Estimated by a model fitted to DFT

ML-estimated r²SCAN+rVV10 predicts that P63/mmc Ta2AlC(0001) on P4/mmm CoPt(001) has a work of separation W_sep of 6.05 J m⁻².
ML-estimated r²SCAN+rVV10 predicts that P63/mmc MnAs(10-10) on Pnma Sb2S3(100) (remark: this method failed a lab check: work of separation) has a work of separation W_sep of 0.61 J m⁻².